Task: estimate the ML-HSE06 result for H₆LiOs (space group #148).
Answer: electronic contribution to the dielectric constant 3.71

Task: estimate the ML-HSE06 result for F₈La₂Sn (space group #12).
Answer: electronic contribution to the dielectric constant 2.78

Q: What does ML-HSE06 give for S2PtH4 (space group I4/mmm)?
A: The electronic contribution to the dielectric constant is 4.30.

Task: estimate the ML-r2SCAN result for LuTaO4 (space group P2/m).
Answer: electronic contribution to the dielectric constant 4.48

Q: What does ML-r2SCAN give for Ag₃S₃Se₄SrY₃ (space group #166)?
A: The ε∞ (r2SCAN) is 6.71.

Q: What does ML-r²SCAN and r²SCAN+rVV10 give for C₁₃H₁₂O₄ (space group #4)?
A: The electronic contribution to the dielectric constant is 2.90.

Task: estimate the ML-r2SCAN result for AlCNSi (space group #26).
Answer: ε∞ (r2SCAN) 5.40

Task: estimate the ML-HSE06 result for CaO₆Y₂Zr (space group #148).
Answer: electronic contribution to the dielectric constant 3.59

Task: estimate the ML-r2SCAN result for AgMgInSe3 (space group C2221).
Answer: ε∞ (r2SCAN) 6.22

Task: estimate the ML-HSE06 result for BiFeO₃ (space group #62).
Answer: electronic contribution to the dielectric constant 7.00

Task: estimate the ML-r2SCAN result for O₅SbV (space group #52).
Answer: ε∞ (r2SCAN) 4.14

Task: estimate the ML-r²SCAN and r²SCAN+rVV10 result for BiCa₃P (space group #62).
Answer: electronic contribution to the dielectric constant 8.6

Q: What does ML-HSE06 give for Se₁₀Si₂₉Te₆ (space group #155)?
A: The electronic contribution to the dielectric constant is 9.4.

Q: What does ML-HSE06 give for BiOTe (space group #5)?
A: The electronic contribution to the dielectric constant is 12.5.

Task: estimate the ML-r2SCAN result for HgNiO₂ (space group #166).
Answer: ε∞ (r2SCAN) 7.39

Task: estimate the ML-HSE06 result for olivine-type Ca₂S₄Sn.
Answer: electronic contribution to the dielectric constant 4.27